Rough figures, taken from calculations and perturbed at random.

Entry for substitutional nitrogen on the oxygen site next to substitutional titanium on the hafnium site (NO–TiHf) in zircon-type hafnium silicate: approximate DFT-HSE06 ε(-/2-) − Ev = about 5.1 eV.
If approximate DFT-r2SCAN is used for substitutional nitrogen on the oxygen site next to a silicon-on-hafnium antisite (NO–SiHf) in hafnium silicate (HfSiO4) (I41/amd), the resulting ε(-/2-) − Ev is 4.39 eV.
Next is substitutional tin on the silicon site next to a silicon monovacancy (SnSi–VSi) in low quartz (silica) (remark: Sn_Si–v_Si(-2) can rearrange into a lower defect; Sn_Si–v_Si(-2) may not be converged; Sn_Si–v_Si(-4) may not be converged; Sn_Si–v_Si can rearrange into a lower defect), where approximate DFT-HSE06 puts the ε(2-/4-) − Ev at 6.13 eV.
For a system consisting of substitutional carbon on the nitrogen site next to substitutional indium on the gallium site (CN–InGa) in wurtzite gallium nitride (P63mc), the approximate DFT-r2SCAN ε(3+/0) − Ev is about -0.3 eV.
Applied to substitutional fluorine on the oxygen site next to substitutional germanium on the aluminum site (FO–GeAl) in alpha-alumina, approximate DFT-HSE06 gives the ε(2+/0) − Ev as about 4.08 eV.
Within the approximate DFT-HSE06 approximation, the ε(+/0) − Ev for substitutional silicon on the zirconium site next to interstitial fluorine (Si_Zr–F_i) in monoclinic zirconia (P21/c) (remark: Si_Zr–F_i(+1) can rearrange into a lower defect; the host may rearrange around Si_Zr–F_i(0); Si_Zr–F_i can rearrange into a lower defect; the host may rearrange around Si_Zr–F_i(+1)) takes the value about 0.13 eV.
Q: What is the approximate DFT-r2SCAN ε(2-/3-) − Ev for substitutional boron next to substitutional zinc (BSi–ZnSi) in diamond cubic silicon (remark: at or just beyond a band edge in HSE06)? A: 0.88 eV.
The approximate DFT-HSE06 prediction for the ε(-/2-) − Ev of substitutional boron on the carbon site next to substitutional boron on the carbon site (BC–BC) in 3C-silicon carbide is 1.83 eV.
The approximate DFT-r2SCAN prediction for the ε(+/0) − Ev of substitutional boron on the silicon site next to a nitrogen-on-oxygen antisite (BSi–NO) in disilicon dinitride oxide (Si2N2O) (Cmc21) is about 0.4 eV.
The ε(-/2-) − Ev for a vacancy of O next to a vacancy of O in theta-Al2O3 (C2/m) (remark: at or just beyond a band edge in HSE06), according to approximate DFT-HSE06, is 6.71 eV.
If approximate PBE0 is used for Na on Mg's site next to a vacancy of O in MgO (Fm-3m), the resulting ε(0/-) − Ev is 4.83 eV.
